Output of a DFT surrogate for possibly hypothetical materials.

According to ML-r2SCAN+rVV10 with HSE06 band edges, the TaS2–monolayer GaSe interface (remark: this method failed a lab check) has an n-type SBH of 2.45 eV.